These calculated values have been blurred a little, so none is exact.

Here the p-type SBH for Pm-3m RuAl(110) on Fd-3m MgAl2O4(110) (remark: this method failed a lab check: a barrier's change between two metals on one substrate) is given by approximate r2SCAN+rVV10 with HSE06 band edges as about 4.2 eV.
Applied to the Ru(10-11)/Bi2Se3 monolayer contact (remark: the sheet didn't stay whole), approximate r2SCAN+rVV10 gives the unrelaxed work of adhesion as 3.18 J m-2.
Here the valence-band offset (Mo0.5W0.5S2 minus PtSeTe) for a bilayer with PtSeTe on top of Mo0.5W0.5S2 (remark: this method failed a lab check: barrier for holes) is given by approximate r2SCAN+rVV10 with HSE06 band edges as about -1.60 eV.
We report the approximate r2SCAN+rVV10 with HSE06 band edges valence-band offset (BiTeBr minus GaSe) for a bilayer with GaSe on top of BiTeBr (remark: this method failed a lab check: barrier for holes) as -0.49 eV.
Based on approximate r2SCAN (VASP, relaxed), the segregation energy E_seg from the bulk for Se substituting for Si in the film (site 5, 6 Ti and 2 Si neighbors) of the amorphous Ti0.50Si0.50/Si contact (wide sample 4) is estimated at about -2.16 eV.
Density functional theory with approximate HSE06+SOC puts the segregation energy E_seg from the bulk for substitutional P on Si site 4 of plane 4, with 4 Si nearest neighbors, in sample 14 of an amorphous Ti0.50Si0.50 contact to Si at -0.5 eV.
Method: approximate hybrid DFT (HSE06); property: Em (3D); structure: interstitial bromine (Br_i) diffusion in rutile GeO2 (No. 136, -1 charge state); value: 0.75 eV.
When YSi on BeTe(110) (remark: this method failed a lab check: a barrier's change between two contacts on one III–V crystal; this method failed a lab check: a barrier's change between two nitrides or other such compounds on Si or Ge) is treated with approximate r2SCAN with HSE06 band edges, the p-type SBH is 1.49 eV.
If approximate hybrid DFT (HSE06) is used for Mg on Al's site next to a vacancy of O in α-Al2O3 (R-3c) (remark: at or just beyond a band edge in HSE06), the resulting E_CBM - E(−3/−1) is -0.06 eV.
Our approximate DFT (r2SCAN) estimate of the free energy of grain boundary segregation for chlorine in ruthenium at 400 K is -1.58 eV.
The metastable E(+1/+2) - E_VBM that approximate hybrid DFT (HSE06) assigns to a substitutional chlorine impurity at the oxygen site next to a substitutional fluorine impurity at the oxygen site in α-Al2O3 is 6.83 eV.
